## orthorhombic Y6Ti4Zn2GeS18 (Pnma)
ML-HSE06 results
optical birefringence: 0.138

## monoclinic Mg2Cr2O7 (C2/m)
ML-r2SCAN+U and HSE06 results
optical birefringence: 0.346

## cubic ordered Mg0.75Hg0.25Se (P-43m)
ML-r²SCAN results
optical birefringence: 0.009

## rhombohedral Ba2Re6S11 (R-3c)
ML-r2SCANh, of the electrons alone, at long wavelengths results
optical birefringence: 0.176

## tetragonal K2ZrAs2 (P-4m2)
ML-r2SCAN, of the electrons alone, at long wavelengths results
optical birefringence: 0.614

## triclinic Be2NF (P-1)
ML-r²SCAN results
optical birefringence: 0.169

## rhombohedral InSi2IrPd2S8 (R32)
ML-HSE06 results
optical birefringence: 0.189

## GeSe (Imm2)
ML-HSE06 results
optical birefringence: 0.477

## triclinic SrV5O2F22 (P-1)
ML-HSE06 results
optical birefringence: 0.047

## Fr4CuSi2P2Pd (P1)
ML-r2SCAN and r2SCAN+rVV10 results
optical birefringence: 0.654

## tetragonal ordered GaSb0.8P0.2 (I-4)
ML-r2SCAN, of the electrons alone, at long wavelengths results
optical birefringence: 0.012

## rhombohedral SrLa2ZrS6 (R3)
ML-r²SCAN results
optical birefringence: 0.041